These calculated values have been blurred a little, so none is exact

approximate HSE06 predicts that B_Si-B_Si in 3C-carborundum in F-43m has a trap level E_t − E_v (-/2-) of 1.43 eV.